Estimates from a network trained on simulations for real and hypothetical materials (not calculations):

Formula	Functional	Remark	Work of separation per unit area [J/m2]
film of CoGa₃ (100) (P4₂/mnm) on AlTaO₄ (010) (Pbcn)	ML-r2SCAN+rVV10	this method failed a lab check	1.08
film of DyH₂ (111) (Fm-3m) on Ta₃B₂ (100) (P4/mbm)	ML-r2SCAN+rVV10	this method failed a lab check	2.69
film of Ag₂BaS₂ (0001) (P-3m1) on BaSb₂O₆ (11-20) (P-31m)	ML-r2SCAN+rVV10	this method failed a lab check	0.74
Fm-3m Rb2O(111) on Pnma YF3(010)	ML-r2SCAN+rVV10	this method failed a lab check	0.25